Estimates for ideal, clean interfaces

1. cubic Mg2Sn(110) with a rock-salt PaAs(100) overlayer: estimated r2SCAN+rVV10 (remark: this method failed a lab check: work of separation) ideal work of separation (W_sep) 0.98 J/m2
2. orthorhombic Sc2Te3(001) with a fcc Pd(110) overlayer: estimated r2SCAN+rVV10 (remark: this method failed a lab check: work of separation) ideal work of separation (W_sep) 2.07 J/m2